ML-r2SCAN gives the interchange of one Sr atom and one Hf atom in strontium hafnium sulfide (SrHfS3) (Pnma) (charge: 0) an E_f (close antisite pair) of 2.76 eV.